Rough figures, taken from calculations and perturbed at random

polar orthorhombic HfO2, Sc_Hf-Ta_Hf pair
functional: approximate HSE06
remark: some electrons of Sc_Hf–Ta_Hf(-6) may be the host's own; Sc_Hf–Ta_Hf(-6) may not be converged; some electrons of Ta_Hf(-5) may be the host's own; Ta_Hf(-5) may not be converged
energy gain upon Sc_Hf(-1) + Ta_Hf(-5) → Sc_Hf–Ta_Hf(-6): -0.44 eV